Task: estimate the ML-r2SCAN meta-GGA result for the interface between Ru2Si and α-Ga2O3 (0001).
Answer: interfacial energy 1.4 J/m2